At the ML-r2SCAN+rVV10 with HSE06 band edges level, the tetragonal BaTiO3(100)/Ca2SnO4(010) interface shows a valence band discontinuity ΔEv (positive if higher in the film) of 0.45 eV.
According to ML-r2SCAN+rVV10 with HSE06 band edges, Fm-3m AgCl(100) on P4/nmm LaCuOS(001) has a valence band discontinuity ΔEv (positive if higher in the film) of -1.11 eV.
At the ML-r2SCAN+rVV10 with HSE06 band edges level, the PtAs2(100)/BaSnO3(100) interface, coincidence cell 4 shows a valence band discontinuity ΔEv (positive if higher in the film) of 2.37 eV.
At the ML-r2SCAN+rVV10 with HSE06 band edges level, P2/c InNbO4(010) on C2/c BiVO4(010) shows a valence band discontinuity ΔEv (positive if higher in the film) of -0.77 eV.
At the ML-r2SCAN+rVV10 with HSE06 band edges level, the HgCdTe2(100) [zincblende (110)]/MgTa2O6(100) interface shows a valence band discontinuity ΔEv (positive if higher in the film) of 3.23 eV.
According to ML-r2SCAN+rVV10 with HSE06 band edges, the BeO(11-20)/Y6WO12(01-12) interface has a valence band discontinuity ΔEv (positive if higher in the film) of -1.02 eV.
According to ML-r2SCAN+rVV10 with HSE06 band edges, the MgBr2(0001)/AlGaAs2(100) [zincblende (110)] interface has a valence band discontinuity ΔEv (positive if higher in the film) of -2.64 eV.
According to ML-r2SCAN+rVV10 with HSE06 band edges, R-3m RbSmO2(0001) on R-3m SnSb2Te4(0001) (remark: 4f levels left out) has a valence band discontinuity ΔEv (positive if higher in the film) of -0.19 eV.
According to ML-r2SCAN+rVV10 with HSE06 band edges, the BaSiF6(10-10)/CdZnTe2(100) [zincblende (110)] interface has a valence band discontinuity ΔEv (positive if higher in the film) of -5.35 eV.
At the ML-r2SCAN+rVV10 with HSE06 band edges level, I-42d CuGaS2(110) on P-3m1 CaMg2N2(0001) shows a valence band discontinuity ΔEv (positive if higher in the film) of -0.16 eV.
According to ML-r2SCAN+rVV10 with HSE06 band edges, the rhombohedral GeTe(11-20)/CaCrO4(101) interface has a valence band discontinuity ΔEv (positive if higher in the film) of 3.17 eV.
According to ML-r2SCAN+rVV10 with HSE06 band edges, the Sr2NI(0001)/HgCdTe2(100) [zincblende (110)] interface has a valence band discontinuity ΔEv (positive if higher in the film) of -0.86 eV.
According to ML-r2SCAN+rVV10 with HSE06 band edges, the ScVO4(110)/trigonal SiO2(10-11) interface, coincidence cell 2 has a valence band discontinuity ΔEv (positive if higher in the film) of 0.12 eV.
According to ML-r2SCAN+rVV10 with HSE06 band edges, the Ba3V2O8(0001)/ZnSnF6(01-12) interface has a valence band discontinuity ΔEv (positive if higher in the film) of 5.18 eV.
According to ML-r2SCAN+rVV10 with HSE06 band edges, the rhombohedral InSe(0001)/Lu2SiO5(20-1) interface has a valence band discontinuity ΔEv (positive if higher in the film) of 1.94 eV.
At the ML-r2SCAN+rVV10 with HSE06 band edges level, the Ba2Bi2O5(100)/P2Se3(001) [C2/m] interface shows a valence band discontinuity ΔEv (positive if higher in the film) of -1.25 eV.
At the ML-r2SCAN+rVV10 with HSE06 band edges level, the MgF2(100)/HfSiO4(101) interface, coincidence cell 3 shows a valence band discontinuity ΔEv (positive if higher in the film) of -3.08 eV.
According to ML-r2SCAN+rVV10 with HSE06 band edges, Pm-3m KTaO3(110) on Fm-3m KF(100) has a valence band discontinuity ΔEv (positive if higher in the film) of 1.40 eV.
According to ML-r2SCAN+rVV10 with HSE06 band edges, the BaMg2P2(0001)/Si(100) interface, coincidence cell 4 has a valence band discontinuity ΔEv (positive if higher in the film) of -0.74 eV.
At the ML-r2SCAN+rVV10 with HSE06 band edges level, Fm-3m BaSe(100) on Cc Ga2Se3(010) shows a valence band discontinuity ΔEv (positive if higher in the film) of -0.42 eV.
At the ML-r2SCAN+rVV10 with HSE06 band edges level, the AgTaF6(001)/Si(110) interface, coincidence cell 2 shows a valence band discontinuity ΔEv (positive if higher in the film) of -2.94 eV.
At the ML-r2SCAN+rVV10 with HSE06 band edges level, the Cu2O(110)/ZnSe(110) interface shows a valence band discontinuity ΔEv (positive if higher in the film) of 0.57 eV.
According to ML-r2SCAN+rVV10 with HSE06 band edges, the NdCuS2(110)/PdS2(001) interface (remark: 4f levels left out) has a valence band discontinuity ΔEv (positive if higher in the film) of 0.09 eV.
According to ML-r2SCAN+rVV10 with HSE06 band edges, the FeAs2(001)/ZnO(10-10) interface has a valence band discontinuity ΔEv (positive if higher in the film) of 1.85 eV.
At the ML-r2SCAN+rVV10 with HSE06 band edges level, the Ga2Te5(100)/VS4(11-1) interface shows a valence band discontinuity ΔEv (positive if higher in the film) of -0.33 eV.
According to ML-r2SCAN+rVV10 with HSE06 band edges, the TlBiTe2(10-14)/ScPdSb(110) interface has a valence band discontinuity ΔEv (positive if higher in the film) of -0.88 eV.
At the ML-r2SCAN+rVV10 with HSE06 band edges level, the TeO2(101)/AgAlS2(101) interface shows a valence band discontinuity ΔEv (positive if higher in the film) of -1.48 eV.
At the ML-r2SCAN+rVV10 with HSE06 band edges level, the Ca4Bi2O(001)/MnTe(0001) interface shows a valence band discontinuity ΔEv (positive if higher in the film) of 1.12 eV.
According to ML-r2SCAN+rVV10 with HSE06 band edges, the SiO2(100) [I-42d]/Cu2WS4(001) interface has a valence band discontinuity ΔEv (positive if higher in the film) of -3.47 eV.
According to ML-r2SCAN+rVV10 with HSE06 band edges, the PbO(100)/CrSi2(10-10) interface has a valence band discontinuity ΔEv (positive if higher in the film) of -2.19 eV.
At the ML-r2SCAN+rVV10 with HSE06 band edges level, the GeSb2Te4(0001)/CuInSe2(101) interface, coincidence cell 2 shows a valence band discontinuity ΔEv (positive if higher in the film) of 0.56 eV.
At the ML-r2SCAN+rVV10 with HSE06 band edges level, Fm-3m Xe(111) on P41212 TeO2(100) shows a valence band discontinuity ΔEv (positive if higher in the film) of -1.52 eV.